# Learned estimates of DFT results for materials that may not exist (not calculations)

ML-r²SCAN+rVV10 predicts that PdGa2Br8 (C2/m) (at 300 K) has a lattice thermal conductivity κ_pure of isotopically pure material of 0.56 W/m·K.